A fitted model's guesses (not calculations)

- C<sub>6</sub>H<sub>10</sub>EuS<sub>3</sub>O<sub>11</sub>P<sub>2</sub> (space group #15): ML-r²SCAN+rVV10 predicted band-gap energy 0.11 eV
- Pu6Te2Ga (space group Immm): ML-r2SCAN predicted band-gap energy 0.00 eV